Approximate values from a learned model for known or invented materials (not simulated directly).

Compound	Symmetry	System	Theory	Ionization energy [eV]
FeOSe	P21/c	(130) surface, from the bulk band edges	ML-DFT-HSE06	5.5
Ba4In4SnSe12	R-3	(21-31) surface, from the bulk band edges	ML-r2SCAN+rVV10	5.5
(010) Ga1 O6 Y3 surface	Cmc2₁	from the bulk band edges	ML-DFT-r2SCAN	7.2
(100) F4 Ga1 H4 N1 surface	P4₂/mbc	from the bulk band edges	ML-DFT-HSE06	10.7
(141) Mg1 Mn2 O8 Rh2 surface	Imm2	from the bulk band edges	ML-DFT-HSE06	6.5
(010) La1 Mg1 N3 Ti1 surface	Cc	from the bulk band edges	ML-DFT-r2SCAN	3.7
(100) F8 Te1 Ti1 surface	Pca2₁	from the bulk band edges	ML-r2SCAN+rVV10	9.5
MgTa2O6	P42/mnm	(301) surface, from the bulk band edges	ML-DFT-HSE06	8.5
(211) Mg4 O5 Sn1 surface	I4/mmm	from the bulk band edges	ML-DFT-HSE06	3.8
Ca2(O2)F2	Immm	(012) surface, from the bulk band edges	ML-DFT-HSE06	6.1
Sr2FeCu15SO9	Cm	(20-3) surface, from the bulk band edges	ML-DFT-r2SCAN	4.5
(10-10) Ba3 Ge6 N2 O12 surface	P-3	from the bulk band edges	ML-DFT-HSE06	7.1
(10-12) Ba4 Ga10 Ge3 Sn1 Te15 surface	P3₁21	from the bulk band edges	ML-r2SCAN+rVV10	4.6
(201) Co3 Cr4 O24 P6 surface	P-1	from the bulk band edges	ML-DFT-r2SCAN	6.8
(110) Ac1 Cs1 Te2 surface	Fd-3m	from the bulk band edges	ML-r2SCAN+rVV10	4.5
Al4ZnP2N8	Cm	(20-1) surface, from the bulk band edges	ML-DFT-HSE06	6.7
(20-1) Al1 N3 Sr3 surface	P2₁/c	from the bulk band edges	ML-DFT-r2SCAN	2.1
(111) Ce1 O6 Pt1 Sr2 surface	Fm-3m	from the bulk band edges	ML-DFT-HSE06	5.2
La2BeZnS5	Cmc21	(110) surface, from the bulk band edges	ML-DFT-HSE06	6.0
(131) O6 Ra1 Sr2 surface	C2/m	from the bulk band edges	ML-DFT-HSE06	4.9
(13-1) Na1 Nb1 O3 surface	Cc	from the bulk band edges	ML-DFT-HSE06	8.0
CuMnO3	P-1	(001) surface, from the bulk band edges	ML-DFT-HSE06	7.2
(110) B2 O20 Sb5 Sc3 surface	P2/c	from the bulk band edges	ML-DFT-r2SCAN	8.2
(01-15) B6 Mg1 O12 Sr2 surface	R-3	from the bulk band edges	ML-DFT-HSE06	8.0